Surrogate-model predictions

Formula	Method	Remark	Work of separation per unit area [J/m2]
I-43m Pd16S7(110) on R-3m RbNdS2(10-14)	ML-r2SCAN+rVV10	this method failed a lab check: work of separation	1.11
TaN(10-10) (P-6m2) on a CaIn2P2(0001) (P6_3/mmc) substrate	ML-r2SCAN+rVV10	this method failed a lab check: work of separation	1.42
MgTe(10-10) (P6_3mc) on a TiO2(101) (P4_2/mnm) substrate	ML-r2SCAN+rVV10	-	0.65
RuAl(100) (Pm-3m) on a BaS3(100) (P-42_1m) substrate	ML-r2SCAN+rVV10	this method failed a lab check: work of separation	3.51
YPt3(111) (Pm-3m) on a V5Si3(101) (I4/mcm) substrate	ML-r2SCAN+rVV10	-	3.89
Zn(0001) (P6_3/mmc) on an Ag2F(10-10) (P-3m1) substrate	ML-r2SCAN+rVV10	-	1.45
Ir3Ge7(110) (Im-3m) on a GaN(110) (F-43m) substrate	ML-r2SCAN+rVV10	this method failed a lab check: work of separation	1.96
LuIr2(111) (Fd-3m) on a SiTe2(0001) (P-3m1) substrate	ML-r2SCAN+rVV10	-	2.32
Pm-3m BaSnO3(100) on R-3m LiRhO2(10-14)	ML-r2SCAN+rVV10	-	2.78
Sb(0001) (R-3m) on a Cr3C(010) (Pnma) substrate	ML-r2SCAN+rVV10	-	2.96
MgB2(0001) (P6/mmm) on a PaAs2(001) (P4/nmm) substrate	ML-r2SCAN+rVV10	-	2.47
Cu3NbS4(100) (P-43m) on a ZrO2(001) (P4_2/nmc) substrate	ML-r2SCAN+rVV10	-	0.64